These calculated values have been blurred a little, so none is exact

Task: estimate the approximate hybrid DFT (HSE06) result for Ta on the Zr site neighboring an O-site vacancy in monoclinic ZrO₂ (P2₁/c).
Answer: binding energy (positive if they attract) (Ta_Zr(0) + v_O(-1) → Ta_Zr–v_O(-1)) 0.64 eV

Q: What does approximate hybrid DFT (HSE06) give for C on the O site neighboring C on the O site in ferroelectric orthorhombic HfO₂ (remark: the host may rearrange around C_O–C_O(+8); C_O–C_O(+8) may not be converged; the host may rearrange around C_O(+6); C_O(+6) may not be converged; a level of C_O–C_O may be missing)?
A: The binding energy (positive if they attract) (Fermi level at the host's own trapped hole's level) is -9.75 eV.

Task: estimate the approximate hybrid DFT (HSE06) result for Hf on the Al site neighboring Si on the Al site in AlN (remark: the host may rearrange around Hf_Al–Si_Al(-2)).
Answer: binding energy (positive if they attract) (Hf_Al(-1) + Si_Al(-1) → Hf_Al–Si_Al(-2)) 2.17 eV

Task: estimate the approximate hybrid DFT (HSE06) result for Ge at a substitutional site neighboring Cl at an interstitial site in Si.
Answer: binding energy (positive if they attract) (Ge_Si(0) + Cl_i(+1) → Ge_Si–Cl_i(+1)) 0.11 eV

Task: estimate the approximate hybrid DFT (HSE06) result for C on the O site neighboring S on the O site in β-Ga₂O₃ (remark: the host may rearrange around C_O(+2)).
Answer: binding energy (positive if they attract) (C_O(+2) + S_O(0) → C_O–S_O(+2)) 0.96 eV

Q: What does approximate hybrid DFT (HSE06) give for N on O's site next to a vacancy of O in wurtzite ZnO (P63mc)?
A: The transition level above valence band (+1/-1) is 2.36 eV.

Q: What does approximate hybrid DFT (HSE06) give for In interstitial migration in CaF₂ (Fm3̄m) (fluorite-type, q=+1) (remark: r2SCAN's barrier changed by -0.34 eV from the smaller supercell to the larger, so it may not be converged in the cell's size)?
A: The migration barrier (in all three dimensions) is 1.73 eV.

Q: What does approximate hybrid DFT (HSE06) give for Ar interstitial migration in GaN (q=0)?
A: The migration barrier (within the (0 0 1) plane) is 1.06 eV.

Q: What does approximate hybrid DFT (HSE06) give for As on the Si site neighboring Mg on the Si site in 4H-SiC (P6₃mc)?
A: The transition level above valence band (+1/0) is 0.59 eV.

Q: What does approximate hybrid DFT (HSE06) give for Zn on the In site neighboring Zn on the In site in InP (remark: the host may rearrange around Zn_In–Zn_In(0))?
A: The binding energy (positive if they attract) (Zn_In(-1) + Zn_In(-1) + 2 h⁺ → Zn_In–Zn_In(0)) is 0.36 eV.

Task: estimate the approximate hybrid DFT (HSE06) result for P on Te's site next to a vacancy of Cd in zinc-blende CdTe (F-43m) (remark: P_Te–v_Cd(+3) can rearrange into a lower defect; P_Te–v_Cd can rearrange into a lower defect; the host may rearrange around P_Te(+1)).
Answer: binding energy (positive if they attract) (Fermi level at the valence band's top) 1.89 eV

Task: estimate the approximate hybrid DFT (HSE06) result for Ge on Si's site next to N on O's site in alpha-quartz SiO2 (P3221).
Answer: binding energy (positive if they attract) (between neutral defects) 0.05 eV

Q: What does approximate hybrid DFT (HSE06) give for a vacancy of B next to a vacancy of N in BN (F-43m)?
A: The transition level above valence band (0/-1) is 2.36 eV.

Q: What does approximate hybrid DFT (HSE06) give for Si on the Y site neighboring H at an interstitial site in cubic Y₂O₃?
A: The binding energy (positive if they attract) (between neutral defects) is 3.28 eV.

Q: What does approximate hybrid DFT (HSE06) give for F on the O site neighboring Ge on the Al site in α-Al₂O₃ (remark: some electrons of F_O–Ge_Al(-3) may be the host's own)?
A: The binding energy (positive if they attract) (F_O(-1) + Ge_Al(-2) → F_O–Ge_Al(-3)) is 2.25 eV.

Q: What does approximate hybrid DFT (HSE06) give for a Ge-site vacancy neighboring H at an interstitial site in rutile GeO₂ (P4₂/mnm) (remark: v_Ge–H_i can rearrange into a lower defect; v_Ge(-4) may not be converged; v_Ge can rearrange into a lower defect)?
A: The binding energy (positive if they attract) (v_Ge(-4) + H_i(+1) → v_Ge–H_i(-3)) is 3.72 eV.

Q: What does approximate hybrid DFT (HSE06) give for H at an interstitial site neighboring H at an interstitial site in MgO?
A: The transition level above valence band (0/-2) is 5.19 eV.

Q: What does approximate hybrid DFT (HSE06) give for C on the O site neighboring H at an interstitial site in ZrHfO₄ (Pc) (ordered arrangement of the alloy atoms)?
A: The binding energy (positive if they attract) (C_O(-2) + H_i(-1) → C_O–H_i(-3)) is -0.48 eV.

Q: What does approximate hybrid DFT (HSE06) give for Be on the In site in bixbyite In₂O₃ (Ia3̄) (remark: the host may rearrange around Be_In(+1))?
A: The transition level above valence band (+1/0) is 1.02 eV.

Task: estimate the approximate hybrid DFT (HSE06) result for B on the Si site neighboring F on the O site in HfSiO₄ (I4₁/amd).
Answer: transition level below conduction band (0/-2) 0.48 eV

Q: What does approximate hybrid DFT (HSE06) give for C interstitial migration in ZrSiO₄ (I4₁/amd) (zircon-type, q=-2)?
A: The migration barrier (along [1 0 0]) is 1.71 eV.

Task: estimate the approximate DFT (r2SCAN) result for Co migration by the interstitial mechanism in C (Fd-3m) (diamond-cubic, charge +1, unpaired electrons: 2).
Answer: migration barrier (in all three dimensions) 1.31 eV

Q: What does approximate hybrid DFT (HSE06) give for a vacancy neighboring H at an interstitial site in Ge?
A: The binding energy (positive if they attract) (v_Ge(-1) + H_i(-1) → v_Ge–H_i(-2)) is 2.14 eV.

Task: estimate the approximate hybrid DFT (HSE06) result for Al on the Sc site neighboring N on the O site in C-type Sc₂O₃.
Answer: binding energy (positive if they attract) (Fermi level at mid-gap) -0.3 eV